# Machine-learning estimates for possibly hypothetical materials (not first-principles results)

[ML-r2SCAN meta-GGA] BaRh₂Si₂ [I4/mmm, tetragonal], paired Si-on-Rh and Rh-on-Si antisites, charge: 0: defect formation energy E_form of a closely spaced antisite pair = 4.06 eV
[ML-r2SCAN meta-GGA] VCoSi [Pnma, orthorhombic], paired Co-on-V and V-on-Co antisites, charge: 0: defect formation energy E_form of a closely spaced antisite pair = 2.34 eV
[ML-r2SCAN meta-GGA] YRuGa₃ [Pm3̄m, cubic], paired Ga-on-Ru and Ru-on-Ga antisites, charge: 0: defect formation energy E_form of a closely spaced antisite pair = 2.01 eV
[ML-r2SCAN meta-GGA] Gd3SNSe2 [C2/m], N and S on each other's sites, charge: 0: defect formation energy E_form of a closely spaced antisite pair = 1.91 eV
[ML-r2SCAN meta-GGA] Zr₄Mn₂AuC₄ [P1, triclinic], paired Au-on-Mn and Mn-on-Au antisites, charge: 0: defect formation energy E_form of a closely spaced antisite pair = 1.76 eV
[ML-r2SCAN meta-GGA] K₂Pt₂Te [Fmmm, orthorhombic], paired Pt-on-K and K-on-Pt antisites, charge: 0: defect formation energy E_form of a closely spaced antisite pair = 2.85 eV
[ML-r2SCAN meta-GGA] CdSiAs2 [I-42d], Cd and Si on each other's sites, charge: 0: defect formation energy E_form of a closely spaced antisite pair = 1.80 eV
[ML-r2SCAN meta-GGA] YCu2AgP2 [P-3m1], P and Ag on each other's sites, charge: 0: defect formation energy E_form of a closely spaced antisite pair = 2.23 eV